Surrogate-model predictions for materials that may not exist.

## Ga11H16IBrO3 (space group P-1)
ML-r²SCAN+rVV10 results
electron effective mass m*: 1.52 m_e

## ordered Cd0.75Mg0.25S (space group P-43m)
ML-r²SCAN+rVV10, without spin-orbit coupling, over all directions results
electron effective mass m*: 0.211 m_e

## AuFe2V3O12 (space group R-3c)
ML-r²SCAN+U results
electron effective mass m*: 8.6 m_e

## SrSiAsP (space group I-42d)
ML-r²SCAN results
electron effective mass m*: 0.42 m_e

## Sr7CaTi8O24 (space group Pm-3m)
ML-r²SCAN results
electron effective mass m*: 0.71 m_e

## Bi4TeSeS2O2 (space group P-1)
ML-r²SCAN+rVV10 results
electron effective mass m*: 0.256 m_e

## CuPSe2 (space group Pna21)
ML-r²SCAN results
electron effective mass m*: 0.72 m_e

## ZnTlSb3S6 (space group Fdd2)
ML-r²SCAN results
electron effective mass m*: 0.67 m_e

## FeLiRb2H6 (space group P-3m1)
ML-r²SCAN results
electron effective mass m*: 5.6 m_e

## Pd2HfO6 (space group P-3m1)
ML-r²SCAN results
electron effective mass m*: 1.14 m_e

## Rb2SrCl4 (space group Pbam)
ML-r²SCAN+rVV10 results
electron effective mass m*: 0.46 m_e

## HfHTeCl (space group R3m)
ML-r²SCAN+rVV10 results
electron effective mass m*: 0.74 m_e

## NiIn2SO3 (space group Pccn)
ML-r²SCAN results
electron effective mass m*: 0.247 m_e

## ZrMgBa2Te5 (space group Cmc2_1)
ML-r²SCAN+rVV10 results
electron effective mass m*: 0.55 m_e

## Na2RbAsO4 (space group I-42m)
ML-r²SCAN results
electron effective mass m*: 0.45 m_e

## SrYFe2O5 (space group Pmma)
ML-r²SCAN+U results
electron effective mass m*: 1.34 m_e